Estimated by a model fitted to DFT

| Compound | Space group | System | Theory | Remark | Result |
|---|---|---|---|---|---|
| zinc-blende InP | F-43m, cubic | strontium–vacancy pair moving on the indium sublattice, net charge -4 | ML-hybrid DFT (HSE06) | - | migration barrier 2.14 eV |
| zinc-blende GaAs | F-43m | Be on Ga's site next to W on Ga's site | ML-predicted hybrid DFT (HSE06) | - | E$_b$ (neutral defects, energy cost of separating the pair) 1.3 eV |
| HfZrO4 | Pc | Al on Zr's site next to Cu on Hf's site, an ordered alloy | ML-estimated hybrid DFT (HSE06) | - | E$_b$ ($\mathrm{Al_{Zr}}^{-}$ + $\mathrm{Cu_{Hf}}^{2-}$ -> ($\mathrm{Al_{Zr}}$–$\mathrm{Cu_{Hf}}$)$^{3-}$, energy cost of separating the pair) 0.15 eV |
| wurtzite GaN | - | ($\mathrm{C_{N}}$–$\mathrm{Re_{Ga}}$) defect complex | ML-predicted hybrid DFT (HSE06) | - | E$_b$ ($\mathrm{C_{N}}^{-}$ + $\mathrm{Re_{Ga}}^{2+}$ -> ($\mathrm{C_{N}}$–$\mathrm{Re_{Ga}}$)$^{+}$, energy cost of separating the pair) 1.74 eV |
| cubic Y$_2$O$_3$ | - | ($\mathrm{Sb_{Y}}$–$\mathrm{Sc_{Y}}$) defect complex | ML-estimated hybrid DFT (HSE06) | - | E$_b$ ($\mathrm{Sb_{Y}}^{0}$ + $\mathrm{Sc_{Y}}^{0}$ -> ($\mathrm{Sb_{Y}}$–$\mathrm{Sc_{Y}}$)$^{0}$, energy cost of separating the pair) 0.18 eV |
| zinc-blende GaP | F-43m | Cl on P's site next to Hf on Ga's site | ML-predicted hybrid DFT (HSE06) | shallow levels aren't counted | transition level ε(2+/+) measured from the VBM 0.98 eV |
| diamond cubic Si | - | ($\mathrm{Ge_{Si}}$–$\mathrm{Va_{Si}}$) defect complex | ML-hybrid DFT (HSE06) | shallow levels aren't counted | transition level ε(−/2−) measured from the VBM 1.04 eV |
| 2H-WSe$_2$ | P6$_3$/mmc, hexagonal | ($\mathrm{Al_{W}}$–$\mathrm{Zn_{W}}$) defect complex | ML-predicted hybrid DFT (HSE06) | - | E$_b$ ($\mathrm{Al_{W}}^{-}$ + $\mathrm{Zn_{W}}^{-}$ -> ($\mathrm{Al_{W}}$–$\mathrm{Zn_{W}}$)$^{2-}$, energy cost of separating the pair) 0.32 eV |
| α-quartz SiO$_2$ | - | ($\mathrm{P_{O}}$–$\mathrm{Zr_{Si}}$) defect complex | estimated hybrid DFT (HSE06) | shallow levels aren't counted | transition level ε(+/0) measured from the VBM 3.22 eV |
| wurtzite AlN | - | ($\mathrm{N_{Al}}$–$\mathrm{Ta_{Al}}$) defect complex | surrogate hybrid DFT (HSE06) | - | E$_b$ ($\mathrm{N_{Al}}^{+}$ + $\mathrm{Ta_{Al}}^{2+}$ -> ($\mathrm{N_{Al}}$–$\mathrm{Ta_{Al}}$)$^{3+}$, energy cost of separating the pair) -0.39 eV |
| C | Fd-3m | Ge on C's site next to interstitial N | ML-estimated hybrid DFT (HSE06) | shallow levels aren't counted | transition level ε(0/−) measured from the VBM 3.16 eV |
| tetragonal SrTiO$_3$ | I4/mcm, tetragonal | fluorine diffusing interstitially, singly positive | ML-hybrid DFT (HSE06) | - | migration barrier 2.12 eV |